trigonal O6 Si1 Sn1 Ti1 [P-31c] | ML-r2SCAN | F<sub>vib</sub>(50 K) 83.8 meV/atom